Machine-learning estimates, not calculations

film of hexagonal NiSb(10-11) on B2 YAg(110) by surrogate r2SCAN+rVV10 → work of separation W_sep 2.69 J/m²
film of orthorhombic Pd3Te2(010) on orthorhombic LaCrO3(110) by surrogate r2SCAN+rVV10 (remark: this method failed a lab check: work of separation) → work of separation W_sep 0.89 J/m²
film of tetragonal SrGa4(112) on cubic RbCaF3(100) by surrogate r2SCAN+rVV10 (remark: this method failed a lab check: work of separation) → work of separation W_sep 0.64 J/m²
film of hexagonal Tc(0001) on tetragonal SnF4(001) by surrogate r2SCAN+rVV10 (remark: this method failed a lab check: work of separation) → work of separation W_sep 0.7 J/m²
film of hexagonal Ru(10-10) on cubic LaMg(100) by surrogate r2SCAN+rVV10 → work of separation W_sep 3.68 J/m²
film of rhombohedral Pd20Te7(01-12) on hexagonal Pt2Si3(10-10) by surrogate r2SCAN+rVV10 → work of separation W_sep 2.54 J/m²
film of rhombohedral RbDyS2(10-11) on tetragonal AgGaS2(110) by surrogate r2SCAN+rVV10 → work of separation W_sep 0.57 J/m²
Pm-3m HfIr3(100) on Fm-3m TbTe(100) by surrogate r2SCAN+rVV10 → work of separation W_sep 3.04 J/m²